Learned estimates of DFT results for real and hypothetical materials (not first-principles results)

ML-r²SCAN run on SrPbGeO4 (P212121), (021) surface plane, from the bulk band edges finished: valence band maximum below the vacuum level = 6.19 eV
ML-r²SCAN run on Tc3CoSi4 (R3), (01-15) surface finished: specific surface energy = 2.33 J/m2
ML-r²SCAN run on ScFeOs2 (C2/c) finished: bulk modulus K = 214 GPa
ML-r²SCAN run on LiInMgWN4 (Pc) (remark: without LO-TO splitting) finished: top zone-centre optical mode = 902 cm-1
ML-HSE06 + SOC run on GaSb0.75As0.25–ZnS0.25Se0.25Te0.5 heterointerface, pseudomorphic on InP(001) (remark: this method failed a lab check) finished: band offset CBM(second layer) − CBM(first layer) = 0.24 eV
ML-r²SCAN run on CaAl2Sb2O7 (P21/c) finished: effective mass of holes = 2.59 m_0
ML-r²SCAN run on amorphous Au58Si35Ti7 oxynitride with 18% N (remark: a learned potential made the glass) finished: zero-frequency dielectric constant = 12.2
ML-r²SCAN run on Ca4AsPO (I4mm) finished: bulk modulus K = 60 GPa
ML-r²SCAN run on CaMnAl (P4/mmm) finished: bare plasma frequency ωpl = 3.12 eV
ML-HSE06 run on Y2SbPbS2BrCl3 (Pnma) finished: estimated band gap = 1.75 eV
ML-r2SCAN+rVV10 run on melt-quenched amorphous Si22As27Te22S29 (remark: a learned potential made the glass) finished: mass density (ρ) = 3.52 g/cm3
ML-HSE06 + SOC run on AlSb0.9375As0.0625–Ga0.625Al0.375Sb heterointerface, pseudomorphic on InAs(110) (remark: this method failed a lab check) finished: band offset CBM(second layer) − CBM(first layer) = -0.10 eV
ML-r2SCAN+rVV10 run on Rb2AgBi (Cmcm), neutral vacancy on the Ag sublattice (VAg), silver-rich environment finished: formation energy = 0.87 eV
ML-r2SCAN+rVV10 run on monolayer Bi2Te3 on Sb(0001) finished: work of adhesion W_adh for rigid separation = 0.29 J/m2
ML-r²SCAN run on ScNi2 (I4/mmm), neutral vacancy on the Sc sublattice (VSc), scandium-rich environment finished: formation energy = 2.86 eV
an ML model of a dielectric-dependent hybrid + SOC run on β-Ga1.25Al0.75O3–β-Al0.25In0.25Ga1.5O3 heterointerface, pseudomorphic on β-AlIn0.25Ga0.75O3(−201) (remark: this method failed a lab check) finished: band offset VBM(first layer) − VBM(second layer) = -0.25 eV